Machine-learning estimates, not calculations

A vacancy–hafnium defect pair (VN–HfGa) in GaN was studied in estimated HSE06 hybrid DFT, where its binding energy of the complex for neutral defects (positive if bound) equals 1.17 eV.

Al on Ga's site next to Nb on Ga's site in CuAu-I ordered InGaAs2 (P-4m2) (an ordered alloy) was studied in estimated HSE06 hybrid DFT, where its binding energy of the complex for neutral defects (positive if bound) equals 0.02 eV.

Within estimated HSE06 hybrid DFT, Ga on Sn's site next to interstitial Ni in rutile SnO2 (P42/mnm) is found to have a binding energy of the complex for (Ga_Sn-Niᵢ)⁰ formed from Ga_Sn¹⁻ + Niᵢ¹⁺ (positive if bound) of 0.94 eV.

Within ML-estimated HSE06 hybrid DFT, a hydrogen–aluminum defect pair (Hᵢ–Al_Si) in zinc-blende Si₀.₅Ge₀.₅ (F-43m, cubic) (an ordered alloy) is found to have a binding energy of the complex for (Al_Si-Hᵢ)⁰ formed from Al_Si¹⁻ + Hᵢ¹⁺ (positive if bound) of 0.69 eV.

A molybdenum–lutetium defect pair (MoHf–LuHf) in monoclinic HfO₂ (P2₁/c, monoclinic) was studied in estimated HSE06 hybrid DFT, where its binding energy of the complex for neutral defects (positive if bound) equals 3.05 eV.

A rhenium–nitrogen defect pair (ReSi–NO) in α-quartz SiO₂ was studied in estimated HSE06 hybrid DFT, where its binding energy of the complex for n-type limit, EF = Ec (positive if bound) equals -0.53 eV.

Within ML-HSE06 hybrid DFT, a tungsten–barium defect pair (WAl–BaAl) in AlN is found to have a binding energy of the complex for (Ba_Al-W_Al)¹⁺ formed from Ba_Al¹⁻ + W_Al²⁺ (positive if bound) of 1.32 eV.

A tungsten–tantalum defect pair (WZr–TaHf) in ordered Hf₀.₅Zr₀.₅O₂ (Pc, monoclinic) (an ordered alloy) was studied in estimated HSE06 hybrid DFT, where its binding energy of the complex for (Ta_Hf-W_Zr)⁴⁻ formed from Ta_Hf¹⁻ + W_Zr³⁻ (positive if bound) equals 0.32 eV.

Within estimated HSE06 hybrid DFT, a copper–carbon defect pair (CuZn–CO) in ZnO is found to have a binding energy of the complex for (C_O-Cu_Zn)¹⁻ formed from C_O¹⁻ + Cu_Zn⁰ (positive if bound) of 0.69 eV.

Within surrogate HSE06 hybrid DFT, a complex of a vanadium interstitial and a cobalt interstitial in C (Fd-3m, cubic) is found to have a binding energy of the complex for (Coᵢ-vanadiumᵢ)⁰ formed from Coᵢ⁰ + vanadiumᵢ⁰ (positive if bound) of 2.77 eV.

Within ML-predicted HSE06 hybrid DFT, a nitrogen–lutetium defect pair (Nᵢ–Lu_In) in bixbyite In₂O₃ is found to have a binding energy of the complex for n-type limit, EF = Ec (positive if bound) of 0.36 eV.

A chlorine–carbon defect pair (ClP–CIn) in InP was studied in ML-estimated HSE06 hybrid DFT, where its binding energy of the complex for EF = Ev + Eg/2 (positive if bound) equals 0.63 eV.

Cl on O's site next to Hf on Cu's site in Cu2O (Pn-3m) was studied in estimated HSE06 hybrid DFT, where its binding energy of the complex for (Cl_O-Hf_Cu)²⁺ formed from Cl_O¹⁺ + Hf_Cu¹⁺ (positive if bound) equals -0.58 eV.

Within estimated HSE06 hybrid DFT, a fluorine–aluminum defect pair (FC–AlC) in 4H-SiC (P6₃mc, hexagonal) is found to have a binding energy of the complex for neutral defects (positive if bound) of 3.28 eV.

Mg on Be's site next to Si on Be's site in wurtzite BeO (P63mc) was studied in ML-predicted HSE06 hybrid DFT, where its binding energy of the complex for neutral defects (positive if bound) equals 0.57 eV.

Within ML-predicted HSE06 hybrid DFT, a tin–gallium defect pair (SnSi–GaSi) in β-Si₃N₄ is found to have a binding energy of the complex for (Ga_Si-Sn_Si)⁰ formed from Ga_Si⁰ + Sn_Si⁰ (positive if bound) of 0.01 eV.

Within ML-HSE06 hybrid DFT, a beryllium–lutetium defect pair (Beᵢ–Lu_Zr) in monoclinic ZrO₂ is found to have a binding energy of the complex for (Lu_Zr-Beᵢ)¹⁻ formed from Lu_Zr¹⁻ + Beᵢ⁰ (positive if bound) of 0.15 eV.

Fe on Al's site next to I on O's site in alpha-Al2O3 (R-3c) was studied in estimated HSE06 hybrid DFT, where its binding energy of the complex for neutral defects (positive if bound) equals 4.61 eV.

A molybdenum–fluorine defect pair (MoGa–FO) in β-Ga₂O₃ (C2/m, monoclinic) was studied in surrogate HSE06 hybrid DFT, where its binding energy of the complex for (F_O-Mo_Ga)²⁺ formed from F_O¹⁺ + Mo_Ga¹⁺ (positive if bound) equals -0.49 eV.

Within surrogate HSE06 hybrid DFT, a cobalt–gallium defect pair (Coᵢ–Ga_S) in zinc-blende ZnS (F-43m, cubic) is found to have a binding energy of the complex for (Ga_S-Coᵢ)¹⁺ formed from Ga_S⁰ + Coᵢ¹⁺ (positive if bound) of 0.83 eV.

Ti on O's site next to interstitial O in anatase TiO2 (I41/amd) was studied in ML-predicted HSE06 hybrid DFT, where its binding energy of the complex for (Ti_O-Oᵢ)²⁻ formed from Ti_O⁰ + Oᵢ²⁻ (positive if bound) equals 1.36 eV.

O on Ge's site next to interstitial Cu in rutile GeO2 (P42/mnm) was studied in ML-predicted HSE06 hybrid DFT, where its binding energy of the complex for n-type limit, EF = Ec (positive if bound) equals 2.96 eV.

Within ML-HSE06 hybrid DFT, an oxygen–hafnium divacancy (VO–VHf) in HfSiO₄ (I4₁/amd, tetragonal) is found to have a binding energy of the complex for neutral defects (positive if bound) of 6.15 eV.

Within ML-predicted HSE06 hybrid DFT, a tellurium–tellurium defect pair (TeGe–TeGe) in Ge is found to have a binding energy of the complex for (Te_Ge-Te_Ge)²⁺ formed from Te_Ge²⁺ + Te_Ge²⁺ + 2 e⁻ (positive if bound) of -0.13 eV.

A complex of a lithium interstitial and a substitutional vanadium impurity in Si was studied in ML-predicted HSE06 hybrid DFT, where its binding energy of the complex for (vanadium_Si-Liᵢ)⁰ formed from vanadium_Si¹⁻ + Liᵢ¹⁺ (positive if bound) equals 0.79 eV.

Within estimated HSE06 hybrid DFT, a magnesium–gallium defect pair (MgCd–GaCd) in CdTe is found to have a binding energy of the complex for EF = Ev + Eg/2 (positive if bound) of 0.06 eV.

Within surrogate HSE06 hybrid DFT, a complex of a vanadium interstitial and a niobium-on-zinc substitution in ZnGaInO₄ (P2/m, monoclinic) (an ordered alloy) is found to have a binding energy of the complex for (Nb_Zn-vanadiumᵢ)²⁺ formed from Nb_Zn¹⁺ + vanadiumᵢ¹⁺ (positive if bound) of 0.33 eV.

A strontium–lutetium defect pair (SrW–LuW) in tungstenite (WS₂) (P6₃/mmc, hexagonal) was studied in ML-estimated HSE06 hybrid DFT, where its binding energy of the complex for (Lu_W-Sr_W)²⁻ formed from Lu_W¹⁻ + Sr_W¹⁻ (positive if bound) equals -0.02 eV.

A carbon–potassium defect pair (Cᵢ–K_Si) in Si₂N₂O (Cmc2₁, orthorhombic) was studied in estimated HSE06 hybrid DFT, where its binding energy of the complex for (K_Si-Cᵢ)²⁻ formed from K_Si²⁻ + Cᵢ⁰ (positive if bound) equals 2.76 eV.

A titanium–selenium defect pair (TiGa–SeAs) in GaAs was studied in estimated HSE06 hybrid DFT, where its binding energy of the complex for (Se_As-Ti_Ga)¹⁺ formed from Se_As¹⁺ + Ti_Ga⁰ (positive if bound) equals 0.16 eV.

La on B's site next to a vacancy of B in h-BN (P63/mmc) was studied in estimated HSE06 hybrid DFT, where its binding energy of the complex for (La_B-V_B)¹⁺ formed from La_B¹⁺ + V_B⁰ (positive if bound) equals 4.89 eV.

Ca on W's site next to Nb on W's site in 2H-WSe2 (P63/mmc) was studied in ML-HSE06 hybrid DFT, where its binding energy of the complex for p-type limit, EF = Ev (positive if bound) equals 0.54 eV.